{"formula": "Ba2Ca2Zn3As3F5", "sg": "P4/nmm", "xc": "ML-HSE", "high-frequency dielectric constant": 6.0}
{"formula": "Sr3SnGe2O9", "sg": "P42/n", "xc": "ML-HSE", "high-frequency dielectric constant": 3.5}
{"formula": "orthorhombic K3ReO5", "sg": "Amm2", "xc": "ML-HSE", "high-frequency dielectric constant": 2.7}
{"formula": "monoclinic Cs2Ag2SnSe4", "sg": "P2/c", "xc": "ML-r²SCAN", "electronic dielectric permittivity ε_el (r2SCAN meta-GGA)": 5.4}
{"formula": "cubic LiAlRh4O8", "sg": "F-43m", "xc": "ML-r²SCAN", "high-frequency dielectric constant": 6.4}
{"formula": "Ba3SrZn3O9", "sg": "R3m", "xc": "ML-r²SCAN", "high-frequency dielectric constant": 4.2}
{"formula": "monoclinic Nd15Sb5Te2W3O45", "sg": "C2", "xc": "ML-r²SCAN", "electronic dielectric permittivity ε_el (r2SCAN meta-GGA)": 4.6}
{"formula": "Si2Mn5O9Br·H2O", "sg": "P1", "xc": "ML-r²SCAN", "high-frequency dielectric constant": 3.4}
{"formula": "tetragonal SrPr2Se4", "sg": "I-42d", "xc": "ML-HSE", "high-frequency dielectric constant": 7.4}
{"formula": "Cu2Mg9Zn14Te24", "sg": "Pm", "xc": "ML-r²SCAN", "high-frequency dielectric constant": 6.7}
{"formula": "CsRbSiO3", "sg": "C2/m", "xc": "ML-r²SCAN", "electronic dielectric permittivity ε_el (r2SCAN meta-GGA)": 2.6}
{"formula": "cubic Y4Ge3O12", "sg": "I-43d", "xc": "ML-r²SCAN", "high-frequency dielectric constant": 3.5}
{"formula": "orthorhombic Ra2MgCaSb2O", "sg": "Immm", "xc": "ML-r2SCAN and r2SCAN+rVV10", "high-frequency dielectric constant": 8}
{"formula": "monoclinic C12H14N2O", "sg": "P2_1", "xc": "ML-r²SCAN", "high-frequency dielectric constant": 2.8}
{"formula": "Mg2SnSiAs4", "sg": "I-4", "xc": "ML-HSE", "high-frequency dielectric constant": 9}
{"formula": "monoclinic SrAcTaO5", "sg": "P2_1/c", "xc": "ML-r2SCANh", "high-frequency dielectric constant": 3.9}
{"formula": "triclinic Na6TiCd3Sn3Pt6O26", "sg": "P-1", "xc": "ML-HSE", "high-frequency dielectric constant": 4.3}
{"formula": "Ca3CdO4", "sg": "Cmmm", "xc": "ML-HSE", "high-frequency dielectric constant": 3.7}
{"formula": "Li3S2", "sg": "R-3", "xc": "ML-r²SCAN", "high-frequency dielectric constant": 4.0}
{"formula": "KCaF3 fluoroperovskite", "sg": "Pm-3m", "xc": "ML-r²SCAN", "high-frequency dielectric constant": 2.0}
{"formula": "cubic RaCoO3", "sg": "Pm-3", "xc": "ML-r2SCAN+U and HSE06", "high-frequency dielectric constant": 5.6}
{"formula": "tetragonal Sr2NdTaO6", "sg": "I4/m", "xc": "ML-HSE", "high-frequency dielectric constant": 3.9}
{"formula": "monoclinic FeAuO3", "sg": "C2/m", "xc": "ML-HSE", "high-frequency dielectric constant": 6.3}
{"formula": "HfZrF6", "sg": "R-3m", "xc": "ML-HSE", "high-frequency dielectric constant": 2.9}
{"formula": "orthorhombic Ba2PaO3N", "sg": "Immm", "xc": "ML-HSE", "high-frequency dielectric constant": 4.4}
{"formula": "trigonal MnHAsO3", "sg": "P-31m", "xc": "ML-HSE06, on the structure from r2SCAN+U", "high-frequency dielectric constant": 3.1}
{"formula": "cubic CeCrF6", "sg": "Fm-3m", "xc": "ML-HSE", "high-frequency dielectric constant": 2.1}
{"formula": "orthorhombic Cs6Rb4Se3S2O20", "sg": "Pmmn", "xc": "ML-r²SCAN", "electronic dielectric permittivity ε_el (r2SCAN meta-GGA)": 2.5}
{"formula": "orthorhombic ZrSn3O8", "sg": "Immm", "xc": "ML-HSE", "high-frequency dielectric constant": 4.0}
{"formula": "monoclinic Bi6CrO8(SO4)2", "sg": "C2", "xc": "ML-r2SCAN+U and HSE06", "high-frequency dielectric constant": 4.5}
{"formula": "tetragonal KNa3Ga4Te8", "sg": "P422", "xc": "ML-r2SCAN and r2SCAN+rVV10", "high-frequency dielectric constant": 7.5}
{"formula": "tetragonal TmLiTe2", "sg": "P-42_1m", "xc": "ML-HSE", "high-frequency dielectric constant": 7.4}